formula & space group & theory & result \\
\hline
Pb1 Se4 Sn2 & I-42d & ML-r²SCAN & clamped-ion dielectric permittivity ε(∞) 14.0 \\
MgH24C22NO8 & P21/c & ML-HSE & clamped-ion dielectric permittivity ε(∞) 2.68 \\
Al1 B8 O24 Sb7 Sr24 & P-3m1 & ML-r²SCAN & r2SCAN electronic dielectric constant 4.72 \\
Ge3 Hf3 O24 S3 Sb2 & P-6m2 & ML-HSE06, on the structure from r²SCAN & ε∞ (HSE06) 3.03 \\
K2 La2 Na1 O12 V3 & C2/c & ML-r²SCAN & clamped-ion dielectric permittivity ε(∞) 3.34 \\
Sr4Li9Al3Sb2F20 & Pm-3n & ML-r²SCAN & clamped-ion dielectric permittivity ε(∞) 2.91 \\
Au1 Cu3 S10 & P-1 & ML-HSE & clamped-ion dielectric permittivity ε(∞) 8.2 \\
H1 N1 O2 P1 Rb1 & P-1 & ML-HSE & clamped-ion dielectric permittivity ε(∞) 2.42 \\